Machine-learning estimates, not calculations

* C2/m CuAl(11-2) on I-42m Cu2HgGeS4(103): ML-estimated r2SCAN+rVV10 (remark: this method failed a lab check: work of separation) work of separation (WoS) 1.41 J/m2
* film of fcc Pt (111) on hexagonal NdGa₂ (101̄1): ML-estimated r2SCAN+rVV10 work of separation (WoS) 3.94 J/m2